## a-Fe–Si (49 at.% Fe and 51 at.% Si, ρ = 2.598 g/cm³)
ML-r2SCAN meta-GGA results
remark: a learned potential made the glass
zero-frequency dielectric constant: 17.4

## In₀.₆₂₅Al₀.₃₇₅As₀.₅₆₂₅Sb₀.₄₃₇₅–GaSb heterointerface, (110) orientation, at the in-plane lattice constant of InP
ML-HSE06 with spin–orbit coupling results
remark: this method failed a lab check
VBO (In₀.₆₂₅Al₀.₃₇₅As₀.₅₆₂₅Sb₀.₄₃₇₅ relative to GaSb): -0.47 eV

## HCuIn₂Te₄ in I4̄, no. 82
ML-r2SCAN+rVV10 results
remark: without LO-TO splitting
highest Γ-point phonon frequency: 1133 cm-1

## Ta₁₅Ge₁₈O₄S in P1̄, no. 2
ML-HSE06 hybrid DFT results
estimated band-gap energy: 0.00 eV